Machine-learning estimates, not calculations

Formula & Theory & Ideal work of separation [J m-2] \\
\hline
Nb$_3$S$_4$(11-20) on top of NiGe(001) & surrogate r²SCAN+rVV10 & 1.29 \\
P63/mmc Ti(10-11) on Pm-3m PrCd(111) & surrogate r²SCAN+rVV10 & 2.64 \\
P42/mnm IrO2(110) on Pm-3m NdHg(111) & surrogate r²SCAN+rVV10 & 4.3 \\
I4/mmm TiAl3(001) on Pm-3m Ba3SnO(110) & surrogate r²SCAN+rVV10 & 1.12 \\
Mo(110) on top of Pt$_5$Se$_4$(001) & surrogate r²SCAN+rVV10 & 2.93 \\
Pm-3m Cu3Au(111) on R-3m Pt3Te4(0001) & surrogate r²SCAN+rVV10 & 1.31 \\
BiSe$_2$(100) on top of SrAs(10-10) & surrogate r²SCAN+rVV10 & 1.22 \\
CoSn$_2$(101) on top of Al(100) & surrogate r²SCAN+rVV10 & 1.55 \\